Estimates, from a fitted model

ML-estimated energy of formation [eV/atom]
PrGa3 is -0.61
Te2S3 is -0.01
Mn0.4Tl3.6HgBr6 is -0.84
K2PdBr1.32Cl2.68 is -1.56
Sb2Te5 is -0.06
NbIn0.92Sc0.08O4 is -2.58
CrSeO5 is -1.29
TlLiTe2 is -0.52
LiAlH2CO5 is -2.07
Rb6TlIn2Br13 is -1.56
Mo1.6Pt0.4 is -0.09
ScBr3 is -1.99
Na0.98Cd0.02O2 is -0.93
AgNb9Na4O25 is -2.68
Mg3Al2Ge3O12 is -2.75
BeFe2O4 is -2.08